Rough figures, taken from calculations and perturbed at random

orthorhombic HfO2 [Pca21], pair made of Hf-site Ta and Hf-site Al (TaHf–AlHf)
functional: approximate DFT-HSE06
binding energy (positive if they attract) (Al_Hf(-1) + Ta_Hf(0) → Al_Hf–Ta_Hf(-1)): -0.38 eV

4H-SiC, pair made of Si on the C site and C-site F (SiC–FC)
functional: approximate DFT-HSE06
binding energy (positive if they attract) (F_C(-1) + Si_C(0) → F_C–Si_C(-1)): 1.63 eV